Calculated results with some random noise added

Within approximate HSE06, a nearest-neighbor pair of a Sc_Hf substitution and N substituting for O in monoclinic HfO2 is found to have a ε(+2/+1) above the valence band maximum of 1.05 eV.